These calculated values have been blurred a little, so none is exact

approximate HSE06 predicts that the Ta_Hf–N_O complex in ferroelectric orthorhombic HfO2 has a (0/−1) CTL above the VBM of 5.29 eV.
approximate HSE06 gives the Si_Ga–S_As complex in cubic GaAs a binding energy (p-type limit, E_F = E_v, energy cost of separating the pair) of -0.96 eV.